Neural-network predictions for real and hypothetical materials.

Compound & Functional & Interfacial energy [J m⁻²] \\
\hline
InGaAs$_2$ (001)–Y$_3$Ge$_5$ interface & ML-r2SCAN meta-GGA & -0.19 \\
AlP (110)–Ag$_3$Sn interface & ML-r2SCAN meta-GGA & 0.95 \\
ZnO (0001)–PdSi interface & ML-r2SCAN meta-GGA & -0.50 \\
ZrIr3 on CdS(000-1) & ML-r2SCAN meta-GGA & 0.30 \\